Machine-learning estimates, not calculations

When the P-Li pair (P_{Si}–Li_{i}) in diamond cubic Si is calculated with ML-hybrid DFT (HSE06), the binding energy (positive if they attract) (P_Si(+1) + Li_i(+1) + 2 e⁻ → P_Si–Li_i(0)) is -0.01 eV.
We ran ML-predicted hybrid DFT (HSE06) on the C-Co pair (C_{i}–Co_{i}) in β-Ga2O3 (C2/m) and found that its binding energy (positive if they attract) (between neutral defects) is 0.53 eV.
When Se on N's site next to interstitial Be in β-Si3N4 (P63/m) is calculated with ML-hybrid DFT (HSE06), the binding energy (positive if they attract) (Se_N(-1) + Be_i(0) → Se_N–Be_i(-1)) is 1.04 eV.
When the P-Cu pair (P_{S}–Cu_{i}) in molybdenite (MoS2) (P63/mmc) is calculated with ML-predicted hybrid DFT (HSE06), the binding energy (positive if they attract) (Fermi level at mid-gap) is 0.82 eV.
We ran ML-predicted hybrid DFT (HSE06) on the Bi-O pair (Bi_{C}–O_{i}) in 4H-SiC (P63mc) and found that its binding energy (positive if they attract) (Bi_C(+1) + O_i(0) → Bi_C–O_i(+1)) is 0.34 eV.
When C on O's site next to Ti on Al's site in rhombohedral LaAlO3 (R-3c) is calculated with estimated hybrid DFT (HSE06), the binding energy (positive if they attract) (C_O(-1) + Ti_Al(+1) → C_O–Ti_Al(0)) is 0.67 eV.
We ran ML-predicted hybrid DFT (HSE06) on the Be-Mg pair (Be_{Si}–Mg_{Si}) in zircon-type ZrSiO4 and found that its binding energy (positive if they attract) (between neutral defects) is 1.67 eV.
We ran ML-estimated hybrid DFT (HSE06) on the Mg-W pair (Mg_{Hf}–W_{Zr}) in HfZrO4 (Pc) (compositionally ordered alloy) and found that its binding energy (positive if they attract) (Mg_Hf(-2) + W_Zr(0) → Mg_Hf–W_Zr(-2)) is 0.11 eV.
We ran ML-predicted hybrid DFT (HSE06) on the Cl-O pair (Cl_{Ge}–O_{i}) in diamond-cubic Ge and found that its binding energy (positive if they attract) (Cl_Ge(-1) + O_i(0) → Cl_Ge–O_i(-1)) is 0.77 eV.
When the N-Nb pair (N_{P}–Nb_{Ga}) in zinc-blende GaP (F-43m) is calculated with ML-estimated hybrid DFT (HSE06), the binding energy (positive if they attract) (N_P(0) + Nb_Ga(+2) → N_P–Nb_Ga(+2)) is -0.03 eV.
We ran ML-hybrid DFT (HSE06) on the Ag-Y pair (Ag_{Ti}–Y_{Ti}) in tetragonal SrTiO3 and found that its binding energy (positive if they attract) (Fermi level at the host's own trapped hole's level) is 0.21 eV.
When Ca on Si's site next to interstitial O in α-quartz SiO2 (P3221) is calculated with surrogate hybrid DFT (HSE06), the binding energy (positive if they attract) (Ca_Si(-2) + O_i(0) → Ca_Si–O_i(-2)) is 0.96 eV.
When the B-Cu pair (B_{Hf}–Cu_{i}) in monoclinic HfO2 is calculated with ML-hybrid DFT (HSE06), the binding energy (positive if they attract) (B_Hf(-2) + Cu_i(-1) → B_Hf–Cu_i(-3)) is 1.6 eV.
When Sn on C's site next to interstitial F in C (Fd-3m) is calculated with ML-estimated hybrid DFT (HSE06), the binding energy (positive if they attract) (Fermi level at the conduction band's bottom) is 0.04 eV.
When the Ga-Ga pair (Ga_{O}–Ga_{Zr}) in monoclinic ZrO2 (P21/c) is calculated with surrogate hybrid DFT (HSE06), the binding energy (positive if they attract) (Ga_O(0) + Ga_Zr(-1) → Ga_O–Ga_Zr(-1)) is 1.46 eV.
We ran ML-hybrid DFT (HSE06) on Ag on Ge's site next to Li on Ge's site in alpha-quartz GeO2 (P3121) and found that its binding energy (positive if they attract) (between neutral defects) is 2.98 eV.
When the Ga-Se pair (Ga_{In}–Se_{O}) in cubic In2O3 is calculated with ML-predicted hybrid DFT (HSE06), the binding energy (positive if they attract) (Ga_In(0) + Se_O(+2) → Ga_In–Se_O(+2)) is 0.79 eV.
When the N-Sc pair (N_{As}–Sc_{Ga}) in ZB GaAs is calculated with ML-hybrid DFT (HSE06), the binding energy (positive if they attract) (Fermi level at the conduction band's bottom) is 0.54 eV.
When the B-Ge pair (B_{N}–Ge_{B}) in h-BN is calculated with ML-estimated hybrid DFT (HSE06), the binding energy (positive if they attract) (B_N(0) + Ge_B(+1) → B_N–Ge_B(+1)) is 1.38 eV.
When the C-Y pair (C_{Sb}–Y_{Ga}) in cubic GaSb is calculated with surrogate hybrid DFT (HSE06), the binding energy (positive if they attract) (between neutral defects) is 0.46 eV.
We ran ML-hybrid DFT (HSE06) on As on O's site next to C on N's site in Si2N2O (Cmc21) and found that its binding energy (positive if they attract) (between neutral defects) is 0.73 eV.
We ran surrogate hybrid DFT (HSE06) on the N-Fe pair (N_{O}–Fe_{i}) in rock-salt MgO and found that its binding energy (positive if they attract) (N_O(-1) + Fe_i(+1) → N_O–Fe_i(0)) is 1.03 eV.
When the Te-O pair (Te_{O}–O_{i}) in wurtzite ZnO (P63mc) is calculated with ML-estimated hybrid DFT (HSE06), the binding energy (positive if they attract) (Te_O(+2) + O_i(+1) → Te_O–O_i(+3)) is 0.67 eV.
When the K-K pair (K_{i}–K_{i}) in zinc-blende SiGe (compositionally ordered alloy) is calculated with estimated hybrid DFT (HSE06), the binding energy (positive if they attract) (K_i(+1) + K_i(+1) → K_i–K_i(+2)) is -0.23 eV.